# Approximate values from a learned model for real and hypothetical materials (not first-principles results)

At the ML-r2SCAN level, tetragonal ZnAg$_{2}$P$_{4}$O$_{12}$ [P4/nbm] (300 K) shows an isotopically pure κ$_{ph}$ of 1.48 W/(m·K).
According to ML-r²SCAN+U, NiSiF6 [R-3] (at 300 K) has an isotopically pure κ$_{ph}$ of 9.5 W/(m·K).
At the ML-r²SCAN+rVV10 level, monoclinic C$_{15}$H$_{13}$N$_{3}$O$_{4}$ [P2$_{1}$] (300 K) shows an isotopically pure κ$_{ph}$ of 1.40 W/(m·K).
At the ML-r2SCAN level, YNbS4 [P-1] shows an isotopically pure average lattice thermal conductivity at 300 K (r2SCAN, BTE) of 2.99 W/(m·K).
At the ML-r²SCAN+rVV10 level, orthorhombic Rb$_{2}$KGaBi$_{2}$ [Ibam] (temperature: 300) shows an isotopically pure average lattice thermal conductivity at 300 K (r2SCAN, BTE) of 0.72 W/(m·K).
At the ML-r²SCAN+rVV10 level, orthorhombic Sr$_{3}$SnSe$_{4}$ [Cmmm] (temperature: 300) shows an isotopically pure average lattice thermal conductivity at 300 K (r2SCAN, BTE) of 2.30 W/(m·K).
According to ML-r2SCAN, rhombohedral CaLaON [R3m] (300 K) has an isotopically pure κ$_{ph}$ of 5.4 W/(m·K).
At the ML-r²SCAN+rVV10 level, CuSeO3 [P21/c] (at 300 K) shows an isotopically pure κ$_{ph}$ of 4.7 W/(m·K).
According to ML-r²SCAN+rVV10, triclinic MgAl$_{2}$TeSe$_{3}$ [P1] (300 K) has an isotopically pure κ$_{ph}$ of 7.2 W/(m·K).
According to ML-r2SCAN, Na6(PoO4)2ClF [Fm-3m] (at 300 K) has an isotopically pure κ$_{ph}$ of 1.44 W/(m·K).
According to ML-r²SCAN+U, triclinic Sr$_{3}$Hf$_{2}$VO$_{9}$ [P$\bar{1}$] (300 K) has an isotopically pure κ$_{ph}$ of 3.4 W/(m·K).
According to ML-r2SCAN, rhombohedral B$_{6}$P [R$\bar{3}$m] has an isotopically pure average lattice thermal conductivity at 300 K (r2SCAN, BTE) of 234 W/(m·K).
According to ML-r2SCAN, rhombohedral Sr$_{4}$GeSi [R$\bar{3}$m] (300 K) has an isotopically pure κ$_{ph}$ of 3.21 W/(m·K).
At the ML-r²SCAN+rVV10 level, triclinic Cs$_{4}$Ga$_{2}$S$_{5}$ [P$\bar{1}$] (temperature: 300) shows an isotopically pure average lattice thermal conductivity at 300 K (r2SCAN, BTE) of 0.40 W/(m·K).
According to ML-r2SCAN, monoclinic C$_{11}$H$_{17}$NO$_{4}$ [Cc] has an isotopically pure average lattice thermal conductivity at 300 K (r2SCAN, BTE) of 1.24 W/(m·K).
At the ML-r2SCAN level, monoclinic Bi$_{2}$GeO$_{5}$ [P2$_{1}$/c] (300 K) shows an isotopically pure κ$_{ph}$ of 1.16 W/(m·K).